These calculated values have been blurred a little, so none is exact

Crystal & Symmetry & Case & Functional & Remark & Result \\
\hline
β-Ga2O3 & C2/m & Fe on Ga's site next to Ge on Ga's site & approximate HSE06 & - & pairing energy for neutral pair from neutral constituents (> 0 is attractive) 0.66 eV \\
MgO & - & nitrogen–gallium complex (N_O–Ga_Mg) & approximate HSE06 & - & pairing energy for Ga_Mg^+ + N_O^0 → (Ga_Mg–N_O)^+ (> 0 is attractive) 0.17 eV \\
baddeleyite-type HfO2 & - & hydrogen–vacancy complex (H_i–V_Hf) & approximate HSE06 & the host may rearrange around v_Hf–H_i(-5); v_Hf–H_i(-5) may not be converged; v_Hf(-4) may not be converged & pairing energy for Fermi level at the conduction band minimum (> 0 is attractive) 0.42 eV \\
AlN & - & hydrogen–titanium complex (H_i–Ti_Al) & approximate HSE06 & - & pairing energy for Ti_Al^+ + H_i^+ → (Ti_Al–H_i)^2+ (> 0 is attractive) -0.5 eV \\
4H-SiC & P63mc & Ge on Si's site next to a vacancy of Si & approximate HSE06 & Ge_Si–v_Si(0) can rearrange into a lower defect; Ge_Si–v_Si can rearrange into a lower defect; v_Si can rearrange into a lower defect & pairing energy for neutral pair from neutral constituents (> 0 is attractive) -0.35 eV \\
Si & - & carbon–antimony complex (C_i–Sb_Si) & approximate HSE06 & - & pairing energy for Fermi level at the valence band maximum (> 0 is attractive) 0 eV \\
2H-MoS2 & #194 & tungsten–carbon complex (W_Mo–C_S) & approximate HSE06 & - & pairing energy for neutral pair from neutral constituents (> 0 is attractive) 0.19 eV \\
GaAs & - & arsenic–arsenic complex (As_Ga–As_Ga) & approximate HSE06 & the host may rearrange around As_Ga–As_Ga(0) & pairing energy for As_Ga^0 + As_Ga^0 → (As_Ga–As_Ga)^0 (> 0 is attractive) 0.3 eV \\
wurtzite GaN & P63mc & Li on Ga's site next to interstitial H & approximate HSE06 & - & pairing energy for Li_Ga^0 + H_i^+ → (Li_Ga–H_i)^+ (> 0 is attractive) 1.38 eV \\
h-BN & P63/mmc & Si on B's site next to a vacancy of N & approximate HSE06 & - & pairing energy for Si_B^- + V_N^0 → (Si_B–V_N)^- (> 0 is attractive) 3.57 eV \\
alpha-Al2O3 & #167 & yttrium–silicon complex (Y_Al–Si_Al) & approximate HSE06 & Si_Al–Y_Al(-3) may not be converged; some electrons of Si_Al–Y_Al(-3) may be the host's own; some electrons of Si_Al(-3) may be the host's own & pairing energy for Si_Al^3- + Y_Al^0 → (Si_Al–Y_Al)^3- (> 0 is attractive) 0.87 eV \\